Learned estimates of DFT results for possibly hypothetical materials (not first-principles results):

non-crystalline SiBOxNy (Si:B = 76:24, O:N = 80:20); ML-r2SCAN+rVV10 (remark: a learned potential made the glass); ρ: 2.26 g/cc
Y6USe8 (Fm-3m); ML-DFT (r2SCAN); E_f: -2.04 eV atom⁻¹
K2Cr3SbS8 (R-3m), at 300 K; ML-DFT (r2SCAN); κL (isotopically pure): 4.8 W/m-K
a-Ta0.54W0.46; ML-DFT (r2SCAN) (remark: a learned potential made the glass; the modulus is about 15% above a fully relaxed glass's); modulus of elasticity: 175 GPa